{"formula": "GaNOBr3", "sg": "P-3m1, no. 164", "xc": "ML-r2SCAN+rVV10", "bulk modulus B [GPa]": 13.6}